Estimated by a model fitted to DFT

Calculations on a gallium–selenium defect pair (Ga_Zn–Se_O) in B4 ZnO with ML-HSE yield a binding energy (positive if they attract) (Ga_Zn(+1) + Se_O(0) → Ga_Zn–Se_O(+1)) of -0.05 eV.
With estimated HSE, we obtain for an antimony–chromium defect pair (Sb_C–Cr_i) in C (space group #227) a binding energy (positive if they attract) (Fermi level at mid-gap) of -0.27 eV.
With surrogate HSE, we obtain for a tin–manganese defect pair (Sn_Hf–Mn_i) in m-HfO2 a binding energy (positive if they attract) (Fermi level at mid-gap) of 0.28 eV.
Calculations on Cl on O's site next to Nb on Ge's site in alpha-quartz GeO2 (space group P3121) with ML-estimated HSE yield a binding energy (positive if they attract) (Cl_O(0) + Nb_Ge(0) → Cl_O–Nb_Ge(0)) of 0.6 eV.
Calculations on a boron–magnesium defect pair (B_Hf–Mg_Hf) in hafnium zirconium oxide HfZrO4 (space group #7) (ordered alloy) with ML-estimated HSE yield a binding energy (positive if they attract) (B_Hf(0) + Mg_Hf(-1) → B_Hf–Mg_Hf(-1)) of 1.37 eV.
With ML-predicted HSE, we obtain for a copper–potassium defect pair (Cu_i–K_i) in monoclinic ZrO2 (space group #14) a binding energy (positive if they attract) (between neutral defects) of 1.2 eV.
With ML-estimated HSE, we obtain for a magnesium–zinc defect pair (Mg_Si–Zn_Si) in zinc-blende SiGe (ordered alloy) a binding energy (positive if they attract) (Mg_Si(-1) + Zn_Si(-1) → Mg_Si–Zn_Si(-2)) of 0.08 eV.
Calculations on a nitrogen–oxygen defect pair (N_Si–O_C) in 4H-SiC with estimated HSE yield a binding energy (positive if they attract) (Fermi level at the valence band's top) of -0.16 eV.
With ML-HSE, we obtain for a lutetium–phosphorus defect pair (Lu_B–P_B) in hexagonal BN a binding energy (positive if they attract) (Lu_B(0) + P_B(-2) → Lu_B–P_B(-2)) of 1.54 eV.
Calculations on a fluorine–sodium defect pair (F_i–Na_i) in quartz (SiO2) (space group #154) with ML-estimated HSE yield a binding energy (positive if they attract) (between neutral defects) of 6.76 eV.
With ML-estimated HSE, we obtain for La on Mg's site next to Sc on Mg's site in MgO (space group Fm-3m) a binding energy (positive if they attract) (La_Mg(+1) + Sc_Mg(0) + e⁻ → La_Mg–Sc_Mg(0)) of 0.62 eV.
Calculations on an antimony–chlorine defect pair (Sb_Sn–Cl_i) in cassiterite (SnO2) with ML-predicted HSE yield a binding energy (positive if they attract) (Sb_Sn(+1) + Cl_i(+1) → Sb_Sn–Cl_i(+2)) of -0.41 eV.
Calculations on a lithium–nitrogen defect pair (Li_Ga–N_As) in zinc-blende GaAs with ML-estimated HSE yield a binding energy (positive if they attract) (Fermi level at the conduction band's bottom) of 0.67 eV.
With ML-estimated HSE, we obtain for a scandium–vacancy defect pair (Sc_Si–V_N) in Si2N2O (space group #36) a binding energy (positive if they attract) (Sc_Si(-1) + v_N(+1) → Sc_Si–v_N(0)) of 2.21 eV.
Calculations on a boron–carbon defect pair (B_Mo–C_S) in 2H-MoS2 (space group #194) with ML-predicted HSE yield a binding energy (positive if they attract) (Fermi level at the valence band's top) of 1.13 eV.
Calculations on a vacancy–nickel defect pair (V_Ti–Ni_i) in anatase TiO2 (space group #141) with ML-predicted HSE yield a binding energy (positive if they attract) (Fermi level at mid-gap) of 1.91 eV.